Estimated by a model fitted to DFT

Formula	Symmetry	Case	Method	Remark	Result
A-type lanthanum(III) oxide	-	defect pair of interstitial Cu and Ca on the La site	surrogate HSE06	-	pair binding energy (energy cost of separating the pair) for neutral defects 4.56 eV
Cu2O	Pn-3m	C on O's site next to a vacancy of O	estimated HSE06	-	pair binding energy (energy cost of separating the pair) for n-type limit, EF = Ec 0.14 eV
wurtzite gallium(III) nitride	P63mc	defect pair of Mo on the Ga site and Cd on the Ga site	ML-estimated HSE06	shallow levels aren't counted	acceptor level (0/-) below Ec 0.23 eV
AlAs	F-43m	C migration by the vacancy mechanism, zinc-blende, on As's site, paired with a vacancy of As, charge -2	ML-r2SCAN	-	migration barrier 2.59 eV
wurtzite zinc(II) oxide	-	diffusion of the Ti_Zn-V_Zn complex, 1- charge state	surrogate r2SCAN	-	migration barrier 1.43 eV
zinc blende ZnSe	-	defect pair of Ga on the Se site and Ca on the Zn site	estimated HSE06	-	pair binding energy (energy cost of separating the pair) for Ca_Zn^0 + Ga_Se^+ -> (Ca_Zn–Ga_Se)^+ 0.29 eV
zircon-type hafnium orthosilicate	-	diffusion of interstitial Pd, 4+ charge state	surrogate r2SCAN	-	migration barrier 1.08 eV
diamond cubic silicon	Fd-3m	defect pair of interstitial Fe and interstitial Co	surrogate HSE06	-	pair binding energy (energy cost of separating the pair) for p-type limit, EF = Ev -0.18 eV
o-hafnium dioxide	Pca21	defect pair of Mo on the Hf site and B on the Hf site	ML-estimated HSE06	shallow levels aren't counted	triple acceptor level (2-/3-) above Ev 5.16 eV
cubic yttrium(III) oxide	Ia-3	defect pair of interstitial Co and an O vacancy	surrogate HSE06	shallow levels aren't counted	double donor level (2+/+) above Ev 3.49 eV
bixbyite indium sesquioxide	-	defect pair of Sn on the In site and Si on the O site	estimated HSE06	-	pair binding energy (energy cost of separating the pair) for Si_O^4+ + Sn_In^+ -> (Si_O–Sn_In)^5+ -0.89 eV
HfZrO4	Pc	In on Hf's site next to N on O's site, an ordered alloy	ML-estimated HSE06	-	pair binding energy (energy cost of separating the pair) for neutral defects 1.7 eV
alpha-Al2O3	R-3c	Li on Al's site next to a vacancy of O	ML-predicted HSE06	-	pair binding energy (energy cost of separating the pair) for neutral defects 7.49 eV
4H-silicon carbide	-	defect pair of interstitial Fe and As on the Si site	surrogate HSE06	-	pair binding energy (energy cost of separating the pair) for As_Si^+ + Fe_i^0 -> (As_Si–Fe_i)^+ 0.05 eV
monoclinic ZrO2	P21/c	Ba on Zr's site next to S on O's site	surrogate HSE06	-	pair binding energy (energy cost of separating the pair) for Ba_Zr^2- + S_O^0 -> (Ba_Zr–S_O)^2- 0.57 eV
ordered zinc blende Si0.5Ge0.5	-	diffusion of interstitial Mg, neutral charge state	ML-HSE06	-	migration barrier 1.35 eV
tetragonal strontium titanium oxide	-	defect pair of interstitial vanadium and Na on the Sr site	ML-HSE06	-	pair binding energy (energy cost of separating the pair) for neutral defects 2.89 eV
wurtzite aluminum nitride	-	diffusion of interstitial Mo, 1+ charge state	ML-estimated HSE06	-	migration barrier 2.1 eV
zinc blende boron nitride	-	diffusion of interstitial Se, 2- charge state	estimated r2SCAN	-	migration barrier 3.14 eV
monoclinic gallia	-	defect pair of P on the O site and F on the O site	ML-estimated HSE06	shallow levels aren't counted	transition level (6+/4+) above Ev 1.13 eV
alpha-calcium fluoride	-	defect pair of W on the Ca site and W on the Ca site	ML-HSE06	shallow levels aren't counted	transition level (4+/3+) above Ev 4.34 eV
ZnTe	F-43m	Sb on Zn's site next to interstitial Fe	ML-HSE06	-	pair binding energy (energy cost of separating the pair) for Sb_Zn^+ + Fe_i^+ -> (Sb_Zn–Fe_i)^2+ -0.16 eV
zinc blende gallium(III) arsenide	-	defect pair of interstitial Li and Na on the Ga site	ML-estimated HSE06	shallow levels aren't counted	acceptor level (0/-) above Ev 0.04 eV
diamond-cubic germanium	Fd-3m	defect pair of interstitial Mn and substitutional As	surrogate HSE06	-	pair binding energy (energy cost of separating the pair) for neutral defects 0.3 eV
MgO (magnesia)	Fm-3m	defect pair of Ti on the Mg site and In on the Mg site	ML-predicted HSE06	shallow levels aren't counted	triple donor level (3+/2+) below Ec 3.89 eV
zinc blende cadmium telluride	-	defect pair of Sr on the Cd site and Al on the Cd site	ML-HSE06	-	pair binding energy (energy cost of separating the pair) for EF = Ev + Eg/2 0.12 eV
sinoite (disilicon dinitride oxide)	-	defect pair of Nb on the Si site and In on the Si site	estimated HSE06	-	pair binding energy (energy cost of separating the pair) for neutral defects 3.24 eV
alpha-quartz silicon dioxide	-	defect pair of Li on the Si site and Ga on the Si site	estimated HSE06	shallow levels aren't counted	transition level (3-/4-) above Ev 5.36 eV
rhombohedral LaAlO3	R-3c	vacancy of O next to interstitial C	ML-estimated HSE06	-	pair binding energy (energy cost of separating the pair) for neutral defects 2.46 eV
Pt	Fm-3m	He migration by the interstitial mechanism, fcc	surrogate r2SCAN	-	migration barrier 0.66 eV
2H-tungsten disulphide	-	defect pair of interstitial Li and Zn on the W site	ML-estimated HSE06	-	pair binding energy (energy cost of separating the pair) for EF = Ev + Eg/2 1.23 eV
rutile germanium oxide	P42/mnm	defect pair of Sn on the Ge site and Ga on the Ge site	ML-estimated HSE06	-	pair binding energy (energy cost of separating the pair) for Ga_Ge^- + Sn_Ge^0 -> (Ga_Ge–Sn_Ge)^- -0.03 eV